Rough figures, taken from calculations and perturbed at random

Within approximate HSE06, the V_O defect immediately neighbouring the Zr-on-Ga substitution in monoclinic Ga2O3 (remark: Zr_Ga–v_O(+3) has rearranged away from the named sites) is found to have a transition level for +3/+1 relative to the VBM of 2.61 eV.